formula; space group; method; plasmonic quality −ε1/ε2 at 633 nm
Bi4AuPd3Ca2; P-4m2; ML-r2SCAN+rVV10; 0.31
Pt12Pd7Ga8VLa4; P-3m1; ML-DFT (r2SCAN); 0.13
Zn6AuTi; P4/mmm; ML-DFT (r2SCAN); 0.06
PtCuCr2; Fm-3m; ML-DFT (r2SCAN); 0.07
MoTa6; C2/m; ML-DFT (r2SCAN); 0.09
AlZn6Sr; R-3m; ML-DFT (r2SCAN); 0.45
cubic Laves phase Pt2Pr; -; ML-DFT (r2SCAN); 0.06
Ir5Ru; Cmmm; ML-DFT (r2SCAN); 0.55
Pd2AgCu6La3; Aea2; ML-DFT (r2SCAN); 0.25
PdSn2AgMg5; Cmcm; ML-DFT (r2SCAN); 0.52
Zr5SnRh6; Immm; ML-DFT (r2SCAN); 0.00
AgZn8Ca2Ba3; Imm2; ML-DFT (r2SCAN); 0.69
NCrAl; P4/nmm; ML-DFT (r2SCAN); 0.04
Sn2Ni4Ba; I4/mcm; ML-DFT (r2SCAN); 0.15
La2NiIn6Ge; Pm; ML-DFT (r2SCAN); 0.17
Ru3NiCo9Y3Ce; Cmcm; ML-DFT (r2SCAN); 0.09
Rh6Sn2La3Sr; Pnnm; ML-DFT (r2SCAN); 0.06
Co4Fe8Sr3Ba6; Cm; ML-DFT (r2SCAN); 0.06
Sr2Zn3AuAl4; P-4m2; ML-DFT (r2SCAN); 0.27
AlAu8Mg2; Immm; ML-DFT (r2SCAN); 1.25
IrRh5V6; Immm; ML-DFT (r2SCAN); 0.04
Ca2RhIr3Sb4; P-4m2; ML-DFT (r2SCAN); 0.33
Ag2ZnGdGeO5; P3m1; ML-DFT (r2SCAN); 0.00
Zr2Ta4C5; C2/m; ML-DFT (r2SCAN); 0.00